Predictions of a model fitted to DFT for possibly hypothetical materials.

orthorhombic TlPO2 [Ama2]
functional: ML-DFT (r2SCAN)
average volume per atom: 19.0 Å^3/atom

triclinic AgBi3O2(AsO4)2 [P1]
functional: ML-DFT (r2SCAN)
average volume per atom: 14.8 Å^3/atom

monoclinic BaY3Ge4Ir4Au2 [C2/m]
functional: ML-DFT (r2SCAN)
average volume per atom: 20.1 Å^3/atom

triclinic Si20H20Cl2Rh4PtS4 [P-1]
functional: ML-r2SCAN+rVV10
average volume per atom: 15.0 Å^3/atom